K2FeC4O4 (Fddd, no. 70) was studied in ML-rev-vdW-DF2, where its predicted minimum direct energy gap equals 3.18 eV. α-Al(100) on a fcc Au(110) substrate was studied in ML-r²SCAN+rVV10, where its contact potential difference equals -0.78 eV. hexagonal TaB2(10-11) on a tetragonal HfO2(001) substrate was studied in ML-r²SCAN+rVV10, where its potential step due to the interface dipole equals 0.04 eV. Ce4Te7O (P-1, no. 2) was studied in ML-r²SCAN, where its cohesive energy per atom equals 4.67 eV per atom. Within ML-r²SCAN+U shifted to the HSE06 gap, MgSm3O(AsO4)3 (Pbcm) is found to have a photon energy hν at the 10 per micron onset of direct absorption of 6.63 eV. MgNi5Zn4 (P4/mmm, no. 123) was studied in ML-r²SCAN, where its electrical resistivity times electron MFP equals 11.6 ×10⁻¹⁶ Ω m². Ba3CaSc4Sn4 (R-3, no. 148) was studied in ML-r²SCAN, where its reflectance at the local minimum of the reflection spectrum equals 38.8 %. Co_V in V2O5 (Cc, no. 9) (in the growth that favours it most) was studied in ML-r²SCAN with HSE06 band edges (remark: further charges may be stable), where its formation energy at the VBM for charge state +1 equals 1.53 eV. CsVO4 (P-31c, no. 163) was studied in ML-r²SCAN, where its predicted minimum direct energy gap equals 2.75 eV. OsGe20Se2 (P-3m1) was studied in ML-r²SCAN+rVV10, where its cohesive energy per atom equals 4.17 eV per atom. Ga7Te10 (R32, no. 155) was studied in ML-r²SCAN and r²SCAN+rVV10, where its highest polar LO phonon frequency equals 245 cm^-1. NaSrAu2Sb2 (P-3m1, no. 164) was studied in ML-r²SCAN+rVV10, where its intensity reflection coefficient at 650 nm equals 40.4 %. LaSc2O4I (P4/mmm) was studied in ML-HSE06, where its index of refraction equals 2.10. Within ML-r²SCAN, Sr3P2O8 (P2/m, no. 10) is found to have a theoretical minimum κL of 1.15 W/m·K. Within ML-r²SCAN, La3VB4 (Fm-3m, no. 225) is found to have a localized surface plasmon resonance quality factor −ε1/ε2 at 633 nm of 0.09. Within ML-r²SCAN, BaCa2Sn9 (P4/mmm, no. 123) is found to have a tensile modulus of 64 GPa.